## LiNdLa [P6_3mc, No. 186]
ML-r2SCAN results
formation energy: 0.03 eV/atom

## Zr10ZnB8N4 [R-3m]
ML-HSE06 results
estimated band gap: 0.00 eV

## AlGaAs (Al content 31.25%)–InGaAs (In content 25%) heterointerface, (001) orientation, at the in-plane lattice constant of In0.3125Al0.6875P
ML-HSE06 + spin-orbit coupling results
remark: this method failed a lab check
hole barrier from the first layer into the second: -0.30 eV

## In8TcC7Se4S28 [Pc, No. 7]
ML-r2SCAN results
shear modulus: 11.2 GPa